Estimates for ideal, clean interfaces

TaSb$_{2}$ (20-1) on Ca$_{2}$Ta$_{2}$O$_{7}$ (100) / surrogate r2SCAN+rVV10 (remark: this method failed a lab check: work of separation) / work of separation W$_{sep}$ 0.82 J/m^2
ZnWO$_{4}$ (010) on NiTiO$_{3}$ (10-11) / surrogate r2SCAN+rVV10 / work of separation W$_{sep}$ 1.13 J/m^2
CuAl (11-2) on Ni$_{3}$Si (110) / surrogate r2SCAN+rVV10 / work of separation W$_{sep}$ 4.47 J/m^2
CuAl (11-2) on IrSi (101) / surrogate r2SCAN+rVV10 / work of separation W$_{sep}$ 3.08 J/m^2
NiSi (111) on HoHg (110) / surrogate r2SCAN+rVV10 / work of separation W$_{sep}$ 3.06 J/m^2
Ta$_{3}$AlC$_{2}$ (0001) on MgAu (111) / surrogate r2SCAN+rVV10 / work of separation W$_{sep}$ 3.03 J/m^2
Nb$_{3}$Al$_{2}$C (100) on HfSiS (001) / surrogate r2SCAN+rVV10 / work of separation W$_{sep}$ 1.65 J/m^2
P-3m1 TiSe2(0001) on Fm-3m BaF2(110) / surrogate r2SCAN+rVV10 (remark: this method failed a lab check: work of separation) / work of separation W$_{sep}$ 0.25 J/m^2
Tc (10-11) on TiAl (110) / surrogate r2SCAN+rVV10 / work of separation W$_{sep}$ 4.81 J/m^2
Nb$_{4}$AlC$_{3}$ (0001) on LaCu$_{2}$ (0001) / surrogate r2SCAN+rVV10 / work of separation W$_{sep}$ 3.72 J/m^2
bcc W (110) on Li$_{2}$CN$_{2}$ (101) / surrogate r2SCAN+rVV10 (remark: this method failed a lab check: work of separation) / work of separation W$_{sep}$ 0.59 J/m^2
Fdd2 Y3Ge5(011) on I41/amd Sn(110) / surrogate r2SCAN+rVV10 / work of separation W$_{sep}$ 1.29 J/m^2